Properties predicted by machine learning for materials that may not exist (not calculations).

When F-43m GaAs(110) on P63/mmc MoTe2(0001) is calculated with ML-r2SCAN+rVV10 with HSE06 band edges, the E$_{v}$(GaAs) - E$_{v}$(MoTe$_{2}$) is -0.03 eV. We ran ML-r2SCAN+rVV10 with HSE06 band edges on a rhombohedral KLaTe$_{2}$ (10$\bar{1}$4)/cubic ZnSe (111)B stack, fit 2 and found that its E$_{v}$(KLaTe$_{2}$) - E$_{v}$(ZnSe) is 0.16 eV. When a rock-salt CdO (100)/monoclinic Ca$_{3}$V$_{2}$O$_{8}$ (201) stack is calculated with ML-r2SCAN+rVV10 with HSE06 band edges, the E$_{v}$(CdO) - E$_{v}$(Ca$_{3}$V$_{2}$O$_{8}$) is 1.47 eV. When a fluorite CaF$_{2}$ (110)/rhombohedral MgAl$_{2}$Se$_{4}$ (0001) stack is calculated with ML-r2SCAN+rVV10 with HSE06 band edges, the E$_{v}$(CaF$_{2}$) - E$_{v}$(MgAl$_{2}$Se$_{4}$) is -3.60 eV. When a rhombohedral MoS$_{2}$ (0001)/rhombohedral RbYS$_{2}$ (0001) stack, fit 2 is calculated with ML-r2SCAN+rVV10 with HSE06 band edges, the E$_{v}$(MoS$_{2}$) - E$_{v}$(RbYS$_{2}$) is -0.68 eV. When a cubic NaBr (100)/cubic KHgF$_{3}$ (100) stack, fit 2 is calculated with ML-r2SCAN+rVV10 with HSE06 band edges, the E$_{v}$(NaBr) - E$_{v}$(KHgF$_{3}$) is 0.08 eV. We ran ML-r2SCAN+rVV10 with HSE06 band edges on Fd-3m ZnCr2O4(100) on P63mc BeO(10-10) and found that its E$_{v}$(ZnCr$_{2}$O$_{4}$) - E$_{v}$(BeO) is 0.59 eV. When an orthorhombic PbO (100)/LiI (100) (F$\bar{4}$3m) stack, fit 2 is calculated with ML-r2SCAN+rVV10 with HSE06 band edges, the E$_{v}$(PbO) - E$_{v}$(LiI) is 0.98 eV. We ran ML-r2SCAN+rVV10 with HSE06 band edges on a cubic FeSi (100)/trigonal La$_{2}$O$_{3}$ (0001) stack and found that its E$_{v}$(FeSi) - E$_{v}$(La$_{2}$O$_{3}$) is 2.31 eV. When P3121 Te(10-10) on C2/m In2Ge2O7(111) is calculated with ML-r2SCAN+rVV10 with HSE06 band edges, the E$_{v}$(Te) - E$_{v}$(In$_{2}$Ge$_{2}$O$_{7}$) is 3.07 eV. We ran ML-r2SCAN+rVV10 with HSE06 band edges on a cubic MgAl$_{2}$O$_{4}$ (110)/cuprite Cu$_{2}$O (110) stack and found that its E$_{v}$(MgAl$_{2}$O$_{4}$) - E$_{v}$(Cu$_{2}$O) is -3.02 eV. We ran ML-r2SCAN+rVV10 with HSE06 band edges on I-4 Cu2ZnGeTe4(001) on Ama2 Sr2GeSe4(100) and found that its E$_{v}$(Cu$_{2}$ZnGeTe$_{4}$) - E$_{v}$(Sr$_{2}$GeSe$_{4}$) is 1.50 eV.